Estimates from a network trained on simulations for known or invented materials (not simulated directly):

Ta2Mo3Ir6Au4C3 (P21, no. 4) / ML-DFT-r2SCAN / heat of formation: -0.23 eV atom⁻¹